According to ML-DFT-r2SCAN, tetragonal Cs2RbMg2Cl7 (cesium rubidium magnesium chloride) [I4/mmm] has an electronic permittivity by r2SCAN of 2.66.

At the ML-r2SCAN with HSE06's shift level, a-Si18Te72Se10 (at.%) (remark: a learned potential made the glass; this method failed a lab check) shows an estimated Tauc gap of 0.81 eV.